Formula; Space group; Case; Method; Remark; E_vac − E_VBM [eV]
TbTaO4; C2/c; (010) surface; ML-DFT-r2SCAN; 4f levels left out; 7.85
orthorhombic (SF3)(YF4); I222, No. 23; (110) surface plane; ML-r²SCAN+rVV10; -; 9.00
orthorhombic ZnAlAsTe; Pmn2_1, No. 31; (010) surface plane; ML-r²SCAN+rVV10; -; 5.24
orthorhombic As2TeS5; Cmcm, No. 63; (100) surface plane; ML-r²SCAN+D4; -; 5.58
cubic RbBiTe2Pb4O14; Pm-3m, No. 221; (221) surface plane; ML-r²SCAN+rVV10; -; 5.54
B3S3Cl3; P63/m; (11-20) surface; ML-DFT-r2SCAN; -; 6.93
LaSP3; Pna21; (110) surface; ML-DFT-r2SCAN; -; 4.76
monoclinic BeZn3B4O10; C2/c, No. 15; (010) surface plane; ML-r²SCAN+U; -; 6.94
orthorhombic Th2HfO6; Immm, No. 71; (101) surface plane; ML-DFT-r2SCAN; -; 6.31
rhombohedral Rb2Sr5F12; R-3m, No. 166; (10-11) surface plane; ML-r²SCAN+rVV10; -; 6.78
trigonal CsKPbF6; P312, No. 149; (2-1-12) surface plane; ML-DFT-r2SCAN; -; 8.25
orthorhombic In2Te2Se; Pnma, No. 62; (100) surface plane; ML-r²SCAN+rVV10; -; 5.65